Estimated by a model fitted to DFT

## tetragonal ZrO2, Ag_int carrying total charge 0
ML-estimated r2SCAN results
energy barrier for diffusion (excluding formation): 1.27 eV

## rock-salt MgO, Be on Mg's site next to La on Mg's site
ML-predicted HSE06 results
remark: shallow levels aren't counted
+1/0 charge-state transition energy above the VBM: 5.83 eV